These calculated values have been blurred a little, so none is exact.

In the case of NbO on diamond(110) (remark: this method failed its lab check), the electron barrier from approximate r²SCAN with HSE06 band edges is 4.08 eV.
For reference, the approximate r²SCAN+rVV10 with HSE06 band edges electron barrier for the Ta(111)/single-layer WS2 contact (remark: this method failed a lab check: a barrier's change between two contacts, against spectra) is 0.9 eV.
Density functional theory with approximate r²SCAN+rVV10 with HSE06 band edges puts the electron barrier for the HfTe2/single-layer SnS2 contact (remark: this method failed a lab check: a barrier's change between two contacts, against spectra) at about 0.28 eV.
With exchange and correlation described by approximate r²SCAN+rVV10 with HSE06 band edges, the electron barrier for Pnma MoGe2(100) on P63/mmc BN(0001) (remark: this method failed a lab check: a barrier's change between two metals on one substrate) is about 3.50 eV.
Estimated electron barrier for the Pnma Cr3C2(100)/P6_3/mmc CuScO2(11-20) interface (remark: this method failed a lab check: a barrier's change between two metals on one substrate) (approximate r²SCAN+rVV10 with HSE06 band edges): 1.7 eV.
At the approximate r²SCAN with HSE06 band edges level, the electron barrier for a V3Sb contact on AlN(10-10) (remark: this method failed its lab check) is about 2.08 eV.
Result for Fm-3m TaC(100) on Pm-3m LaAlO3(110) (remark: this method failed a lab check: a barrier's change between two metals on one substrate), approximate r²SCAN+rVV10 with HSE06 band edges level, electron barrier: about 1.11 eV.
In this work, the electron barrier for CuAl on 3C-SiC(001) (remark: this method failed its lab check) at the approximate r²SCAN with HSE06 band edges level is about 0.59 eV.
Here the electron barrier for Ag(111) on Na2O(111) (antifluorite structure) is given by approximate r²SCAN+rVV10 with HSE06 band edges as 2.44 eV.
This section concerns the Pm-3m TbHg(100)/P4/nmm SnO(001) interface (remark: this method failed a lab check: a barrier's change between two metals on one substrate; 4f levels left out), whose electron barrier in approximate r²SCAN+rVV10 with HSE06 band edges is 0.5 eV.
This section concerns the Pnnm PtGe2(101)/P-4m2 CdZnTe2(001) [zincblende (100)] interface (remark: this method failed a lab check: a barrier's change between two metals on one substrate), whose electron barrier in approximate r²SCAN+rVV10 with HSE06 band edges is 0.91 eV.
Approximate r²SCAN with HSE06 band edges predicts the electron barrier for a VB2 contact on ZnSe(001) (remark: this method failed its lab check) to be about 1.2 eV.
For a Sc2Pt contact on β-Ga2O3(100) (remark: this method failed its lab check), the electron barrier at the approximate r²SCAN with HSE06 band edges level of theory is about 0.13 eV.
